Machine-learning estimates for known or invented materials

Task: estimate the ML-r²SCAN result for VSc<sub>2</sub>Te<sub>4</sub> [Fmm2, no. 42] (temperature: 300).
Answer: mean lattice thermal conductivity with one isotope of each element at 300 K by the Boltzmann equation in r2SCAN 4.0 W/(m K)

Task: estimate the ML-r2SCAN+rVV10 result for In<sub>8</sub>Zn<sub>2</sub>Mn<sub>2</sub>Y<sub>2</sub>Se<sub>19</sub> [C2/m, no. 12].
Answer: mean lattice thermal conductivity with one isotope of each element at 300 K by the Boltzmann equation in r2SCAN 1.37 W/(m K)

Q: What does ML-r2SCAN+rVV10 give for Mg<sub>2</sub>SbH [P4/nmm, no. 129] (at T = 300 K)?
A: The isotopically pure lattice thermal conductivity is 3.4 W/(m K).

Q: What does ML-r2SCAN+rVV10 give for SrZnGa4SnSb2As4 [Pmm2]?
A: The mean lattice thermal conductivity with one isotope of each element at 300 K by the Boltzmann equation in r2SCAN is 4.5 W/(m K).

Q: What does ML-r²SCAN give for Al3Au3Se2S4 [R-3m] (temperature: 300)?
A: The mean lattice thermal conductivity with one isotope of each element at 300 K by the Boltzmann equation in r2SCAN is 6.0 W/(m K).

Task: estimate the ML-r²SCAN result for MoInBiO<sub>6</sub> [P-31c, no. 163] (at T = 300 K).
Answer: isotopically pure lattice thermal conductivity 1.69 W/(m K)

Q: What does ML-r²SCAN give for VCu<sub>2</sub>AgTe<sub>4</sub> [P-42m, no. 111] (temperature: 300)?
A: The mean lattice thermal conductivity with one isotope of each element at 300 K by the Boltzmann equation in r2SCAN is 3.5 W/(m K).

Task: estimate the ML-r²SCAN result for In<sub>5</sub>Y<sub>4</sub>Te<sub>3</sub>As<sub>9</sub> [P1, no. 1] (temperature: 300).
Answer: mean lattice thermal conductivity with one isotope of each element at 300 K by the Boltzmann equation in r2SCAN 1.38 W/(m K)

Task: estimate the ML-r²SCAN result for TiHfCaO<sub>5</sub> [P-1, no. 2].
Answer: mean lattice thermal conductivity with one isotope of each element at 300 K by the Boltzmann equation in r2SCAN 2.62 W/(m K)

Q: What does ML-r²SCAN give for soluble anhydrite (calcium sulfate) [P6<sub>2</sub>22, no. 180] (at T = 300 K)?
A: The isotopically pure lattice thermal conductivity is 2.77 W/(m K).

Task: estimate the ML-r2SCAN+rVV10 result for Cs<sub>8</sub>K<sub>5</sub>Bi<sub>2</sub>Sb<sub>4</sub>Au<sub>5</sub> [C2/m, no. 12].
Answer: mean lattice thermal conductivity with one isotope of each element at 300 K by the Boltzmann equation in r2SCAN 0.308 W/(m K)

Task: estimate the ML-r2SCAN+rVV10 result for PrLa<sub>3</sub>As<sub>2</sub>N<sub>6</sub> [P-3m1, no. 164].
Answer: mean lattice thermal conductivity with one isotope of each element at 300 K by the Boltzmann equation in r2SCAN 4.3 W/(m K)

Task: estimate the ML-r2SCAN+rVV10 result for CeLi<sub>2</sub>K<sub>2</sub>S<sub>4</sub> [C2/m, no. 12] (temperature: 300).
Answer: mean lattice thermal conductivity with one isotope of each element at 300 K by the Boltzmann equation in r2SCAN 2.53 W/(m K)

Q: What does ML-r²SCAN give for Fe<sub>2</sub>Al<sub>2</sub>BeNa<sub>6</sub>S<sub>10</sub> [Fd-3m, no. 227] (at T = 300 K)?
A: The isotopically pure lattice thermal conductivity is 1.59 W/(m K).

Q: What does ML-r2SCAN+rVV10 give for Ga<sub>2</sub>AgLiO<sub>4</sub> [I-4, no. 82] (at T = 300 K)?
A: The isotopically pure lattice thermal conductivity is 4.1 W/(m K).

Q: What does ML-r2SCAN+rVV10 give for ordered InSb<sub>0.125</sub>P<sub>0.875</sub> [F-43m, no. 216] (at T = 300 K)?
A: The isotopically pure lattice thermal conductivity is 26.0 W/(m K).

Q: What does ML-r2SCAN+rVV10 give for Bi<sub>2</sub>Se<sub>2</sub>S [Pnma, no. 62]?
A: The mean lattice thermal conductivity with one isotope of each element at 300 K by the Boltzmann equation in r2SCAN is 1.00 W/(m K).

Task: estimate the ML-r²SCAN result for BaGeWO<sub>6</sub> [P-31c, no. 163] (at T = 300 K).
Answer: isotopically pure lattice thermal conductivity 3.3 W/(m K)

Q: What does ML-r²SCAN give for CaMnSn [P4/nmm] (at 300 K)?
A: The isotopically pure lattice thermal conductivity is 4.9 W/(m K).

Task: estimate the ML-r²SCAN result for SnLi<sub>4</sub>Ge<sub>2</sub>S<sub>6</sub> [C2, no. 5].
Answer: mean lattice thermal conductivity with one isotope of each element at 300 K by the Boltzmann equation in r2SCAN 1.22 W/(m K)

Task: estimate the ML-r²SCAN result for SrSc2S4 [Cmcm].
Answer: mean lattice thermal conductivity with one isotope of each element at 300 K by the Boltzmann equation in r2SCAN 3.6 W/(m K)

Task: estimate the ML-r²SCAN result for ThSb<sub>2</sub>O<sub>5</sub> [C2/c, no. 15].
Answer: mean lattice thermal conductivity with one isotope of each element at 300 K by the Boltzmann equation in r2SCAN 1.89 W/(m K)

Q: What does ML-r2SCAN+rVV10 give for CsGdGa3H6Ir [R-3m] (temperature: 300)?
A: The mean lattice thermal conductivity with one isotope of each element at 300 K by the Boltzmann equation in r2SCAN is 2.21 W/(m K).

Q: What does ML-r²SCAN give for In<sub>2</sub>ScLiTe<sub>4</sub> [I-4, no. 82]?
A: The mean lattice thermal conductivity with one isotope of each element at 300 K by the Boltzmann equation in r2SCAN is 1.15 W/(m K).